# Values estimated by a neural network for real and hypothetical materials (not calculations)

When La(HSO4)3 (space group P6_3) is calculated with ML-r²SCAN, the m_h* is 15.5 m_0.
When Ge4Te3S (space group R3m) is calculated with ML-r²SCAN+rVV10, the effective mass of electrons is 0.232 m_0.
We ran ML-r²SCAN+rVV10 with HSE06 band edges on the point defect Sb(Te) in BiGaTe (space group Cm) (remark: further charges may be stable) and found that its (0/−) CTL above the VBM is 0.14 eV.
When Cu and Ge on each other's sites in Sc2CuGe (space group P21/m) (charge: 0) is calculated with ML-r²SCAN, the formation energy of a pair of neighbouring anti-site defects is 0.54 eV.
When SrCaCu2Ag2Cl8 (space group P-1) is calculated with ML-r²SCAN, the elastic shear modulus is 8.2 GPa.
We ran ML-r²SCAN on MgGa6Al5Ta3O24 (space group Cm) (remark: without LO-TO splitting) and found that its highest-frequency Γ mode without LO–TO splitting is 864 cm^-1.
When amorphous Am0.6Al0.4O1.5 on GaN is calculated with ML-r²SCAN with hybrid band edges (remark: a learned potential made the glass; this method failed a lab check), the conduction band discontinuity ΔE_c (positive if higher in Am0.6Al0.4O1.5) is 1.69 eV.
We ran ML-PBE0 on InPO3 (space group Pnma) (remark: without LO-TO splitting) and found that its highest-frequency Γ mode without LO–TO splitting is 1171 cm^-1.
We ran ML-r²SCAN+rVV10 on Fd-3m magnesium indium sulfide (100)/Pca2_1 zirconia (100) (remark: this method failed a lab check) and found that its W_sep is 0.95 J/m².
We ran ML-r²SCAN with HSE06 band edges on interstitial O in Ca2GaVO6 (space group I41/a) (in the growth that favours it most) (remark: further charges may be stable) and found that its formation energy ΔE_f with the Fermi level at the center of the bandgap is 3.09 eV.
When KBaBiTePbO7 (space group C2/m) is calculated with ML-HSE, the predicted E_g is 2.56 eV.
We ran ML-r²SCAN+rVV10 with HSE06 band edges on the Pm-3m ruthenium aluminide (110)/P6_3mc aluminum nitride (11-20) contact (remark: this method failed a lab check) and found that its n-type Schottky barrier height is 2.99 eV.